Machine-learning estimates, not calculations

estimated HSE06 gives Fe$_{\mathrm{i}}$ migration in wurtzite AlN (triply positive) a migration barrier of 2.14 eV. surrogate r2SCAN predicts that phosphorus-vacancy-assisted migration of phosphorus-site fluorine in zinc-blende GaP (triply positive) has a migration barrier of 2.46 eV. ML-predicted r2SCAN gives Hf$_{\mathrm{i}}$ migration in zinc-blende BAs (doubly positive) a migration barrier of 2.39 eV. ML-r2SCAN gives silicon-vacancy-assisted migration of silicon-site hafnium in diamond-cubic Si (net charge 0) a migration barrier of 2.43 eV. ML-estimated HSE06 predicts that Be$_{\mathrm{i}}$ migration in bixbyite Sc$_{2}$O$_{3}$ (doubly positive) has a migration barrier of 1.78 eV. estimated r2SCAN gives silicon-vacancy-assisted migration of silicon-site hafnium in 4H-SiC (singly negative) a migration barrier of 3.83 eV. surrogate HSE06 predicts that W$_{\mathrm{i}}$ migration in monoclinic ZrO$_{2}$ (triply positive) has a migration barrier of 2.7 eV. surrogate r2SCAN gives Ge$_{\mathrm{i}}$ migration in hexagonal BN (doubly negative) a migration barrier of 0.59 eV. ML-r2SCAN predicts that Sn$_{\mathrm{i}}$ migration in zinc-blende ZnTe (doubly positive) has a migration barrier of 1.03 eV. ML-r2SCAN gives germanium-vacancy-assisted migration of germanium-site oxygen in diamond-cubic Ge (singly positive) a migration barrier of 1.39 eV. ML-predicted r2SCAN predicts that oxygen-vacancy-assisted migration of oxygen-site arsenic in tetragonal SrTiO$_{3}$ (singly negative) has a migration barrier of 2.38 eV. estimated HSE06 predicts that W$_{\mathrm{i}}$ migration in θ-Al$_{2}$O$_{3}$ (net charge 0) has a migration barrier of 0.85 eV. surrogate r2SCAN predicts that titanium-vacancy-assisted migration of titanium-site tantalum in rock-salt TiC has a migration barrier of 5.5 eV. estimated r2SCAN gives P$_{\mathrm{i}}$ migration in bixbyite Y$_{2}$O$_{3}$ (net charge +5) a migration barrier of 2.52 eV. ML-estimated HSE06 gives Fe$_{\mathrm{i}}$ migration in monoclinic HfO$_{2}$ (doubly positive) a migration barrier of 3.38 eV. surrogate r2SCAN predicts that N$_{\mathrm{i}}$ migration in α-quartz SiO$_{2}$ (singly positive) has a migration barrier of 1.48 eV. estimated r2SCAN predicts that Cl$_{\mathrm{i}}$ migration in hexagonal La$_{2}$O$_{3}$ (singly positive) has a migration barrier of 1.11 eV. ML-estimated r2SCAN predicts that oxygen-vacancy-assisted migration of oxygen-site selenium in wurtzite ZnO (doubly positive) has a migration barrier of 1.77 eV. ML-predicted r2SCAN predicts that As$_{\mathrm{i}}$ migration in rock-salt MgO (net charge +5) has a migration barrier of 3.04 eV. ML-predicted r2SCAN gives Sb$_{\mathrm{i}}$ migration in α-quartz GeO$_{2}$ (singly positive) a migration barrier of 0.81 eV. surrogate r2SCAN predicts that Ru$_{\mathrm{i}}$ migration in zircon-type HfSiO$_{4}$ (net charge +4) has a migration barrier of 1.67 eV. surrogate r2SCAN gives Br migration by the interstitial mechanism in Y3Al5O12 [Ia-3d] (garnet, charge -1) a migration barrier of 1.05 eV. ML-estimated r2SCAN predicts that N$_{\mathrm{i}}$ migration in β-Ga$_{2}$O$_{3}$ (triply negative) has a migration barrier of 1.41 eV. surrogate r2SCAN predicts that Sr migration by the vacancy mechanism in TiN [Fm-3m] (rock-salt, on N's site, paired with a vacancy of N) has a migration barrier of 3.74 eV. surrogate r2SCAN gives aluminum-vacancy-assisted migration of aluminum-site copper in fcc Al a migration barrier of 0.79 eV. ML-predicted r2SCAN predicts that F$_{\mathrm{i}}$ migration in fcc Ir has a migration barrier of 1.37 eV. surrogate HSE06 predicts that Au migration by the interstitial mechanism in YF3 [Pnma] (orthorhombic, charge -1) has a migration barrier of 0.91 eV. ML-predicted r2SCAN predicts that titanium-vacancy-assisted migration of titanium-site iron in anatase TiO$_{2}$ (triply negative) has a migration barrier of 2.34 eV. estimated r2SCAN gives Mn migration by the interstitial mechanism in Si2N2O [Cmc21] (orthorhombic, charge 0) a migration barrier of 0.45 eV. ML-HSE06 predicts that C$_{\mathrm{i}}$ migration in zinc-blende CdTe (net charge 0) has a migration barrier of 0.88 eV. surrogate HSE06 gives Se$_{\mathrm{i}}$ migration in ordered zinc-blende In$_{0.5}$Ga$_{0.5}$As (net charge 0) a migration barrier of 0.7 eV. surrogate r2SCAN predicts that Si migration by the interstitial mechanism in LiTaO3 [R3c] (rhombohedral, charge -2) has a migration barrier of 1.05 eV.